Rough figures, taken from calculations and perturbed at random.

When the Ge/Si(110) heterojunction with N on an interfacial Ge or Si site (1.59×10¹⁴ per cm²) (remark: another sort of site lies lower) is treated with approximate HSE06 hybrid DFT, the ΔE_seg (bulk Ge → interface) is about -0.63 eV.
At the approximate HSE06 hybrid DFT level, the ΔE_seg (bulk Si → interface) for H as an interstitial at the interface of Ge on Si(111) (1.95×10¹⁴ per cm²) is about -0.02 eV.
Checked the approximate HSE06 hybrid DFT ΔE_seg (bulk Ge → interface) for the Li interstitial at the interface between Ge and the Si(111) substrate (1.95×10¹⁴ per cm²) and got -0.07 eV.
Note on the Ge/Si(110) heterojunction with Pb on an interfacial Ge or Si site (1.59×10¹⁴ per cm²): ΔE_seg (bulk Si → interface) with approximate HSE06 hybrid DFT is about -0.06 eV.
The approximate r2SCAN meta-GGA interfacial segregation energy relative to bulk InP for Sb in place of As or P at the interface of In0.5Al0.5As on InP(001) (0.72×10¹⁴ per cm²) is about 0.0 eV.
Q: What is the approximate HSE06 hybrid DFT interfacial segregation energy relative to bulk GaSb for substitutional Se on the Sb site at the InAs/GaSb(001) interface (1.33×10¹⁴ per cm²)? A: -0.2 eV.
Note on indium sitting on aluminum or gallium sites where the Al0.5Ga0.5As layer meets the underlying GaAs(001) (1.56×10¹⁴ per cm²): interfacial segregation energy relative to bulk GaAs with approximate r2SCAN meta-GGA is about -0.05 eV.
Question: For As in place of Ge or Si at the interface of Si0.5Ge0.5 on Ge(001) (0.78×10¹⁴ per cm²) (remark: the alloy is an ordered stand-in), what is the interfacial segregation energy relative to bulk Si0.5Ge0.5 in approximate r2SCAN meta-GGA? Answer: about 0.1 eV.
With approximate r2SCAN meta-GGA, the interfacial segregation energy relative to bulk Si0.75Ge0.25 for Sn in place of Ge or Si at the interface of Si on Si0.75Ge0.25(001) (0.41×10¹⁴ per cm²) (remark: the alloy is an ordered stand-in) is -0.04 eV.
